Values estimated by a neural network for known or invented materials (not calculations):

When Ge1 Ho1 Ni1 in #62 is calculated with ML-r2SCAN, the interband imaginary permittivity ε″ at 5 eV is 9.

We ran ML-r2SCAN on MgAg2Ge in P4/mmm and found that its Young's modulus is 65 GPa.